Crystal, Space group, Functional, Plasma energy ħω_p [eV]
InFe4SbO, Cmcm, ML-r²SCAN, 2.51
Sn8V12Al5C6S5N4, P-6m2, ML-r²SCAN, 3.10
B2Mo3Pd15Pt9, P21/m, ML-r²SCAN, 2.83
Pb3Al2La2, C2/m, ML-r²SCAN, 2.99
Al5FeLa, P4/mmm, ML-r²SCAN, 2.70
Sr2N, Pnnm, ML-r²SCAN, 2.09
Y2Cr4Pt3C3, C2/c, ML-r²SCAN, 1.68
Au10Cu2Ca, C2, ML-r²SCAN, 5.13